Surrogate-model predictions

1. Pm-3m lanthanum hexaboride (111) grown on Fm-3m sodium telluride (110): surrogate r2SCAN+rVV10 (remark: this method failed a lab check: work of separation) ideal work of separation 0.65 J/m2
2. P2₁/c NdCuS₂(001) grown on I4₁/amd gadolinium vanadate (100): surrogate r2SCAN+rVV10 ideal work of separation 0.87 J/m2
3. P3121 GeO2(10-10) on P63/mmc K3P(0001): surrogate r2SCAN+rVV10 ideal work of separation 1.54 J/m2
4. Fd-3m YIr₂(110) grown on Pna2₁ zinc silicon nitride (010): surrogate r2SCAN+rVV10 (remark: this method failed a lab check: work of separation) ideal work of separation 2.4 J/m2
5. Im-3m tungsten(111) grown on P2₁/c BaO₂H₂(001): surrogate r2SCAN+rVV10 (remark: this method failed a lab check: work of separation) ideal work of separation 1.24 J/m2
6. F-43m beryllium selenide (110) grown on Pnma calcium orthogermanate (010): surrogate r2SCAN+rVV10 ideal work of separation 1.48 J/m2
7. Pnma gadolinium aluminate (100) grown on R-3 ZnPdF₆(01-12): surrogate r2SCAN+rVV10 ideal work of separation 3.22 J/m2
8. Pm-3m NdCd(100) on P-3m1 Ag2BaS2(0001): surrogate r2SCAN+rVV10 (remark: this method failed a lab check: work of separation) ideal work of separation 1.98 J/m2
9. Ni(001) on TiSi-ended Ti5Si3(0001) (Mn5Si3 structure): surrogate r2SCAN+rVV10 (remark: this method has passed no lab check, and failed one on pairs that react) ideal work of separation 4.44 J/m2
10. Cmcm Nb₂B₃(010) grown on P6/mmm aluminum diboride (0001): surrogate r2SCAN+rVV10 ideal work of separation 4.7 J/m2
11. P6₂22 tantalum digermanide (0001) grown on P-62m tantalum nitride (10-10): surrogate r2SCAN+rVV10 ideal work of separation 3.8 J/m2
12. P4/nmm PaAs2(001) on Pm-3m LaPd3(100): surrogate r2SCAN+rVV10 ideal work of separation 3.18 J/m2
13. I4/mcm Ta₂Ni(211) grown on I-43m Pd₁₆S₇(110): surrogate r2SCAN+rVV10 ideal work of separation 4.3 J/m2
14. Im-3m cesium(110) grown on Fd-3m ZrMo₂(110): surrogate r2SCAN+rVV10 ideal work of separation 0.89 J/m2
15. Fd-3m TiW(110) [bcc (110)] grown on Imma BaAg₂(112): surrogate r2SCAN+rVV10 ideal work of separation 2.21 J/m2
16. Pm-3m NdCd(111) on P63/mcm Ta5N6(0001): surrogate r2SCAN+rVV10 ideal work of separation 3.45 J/m2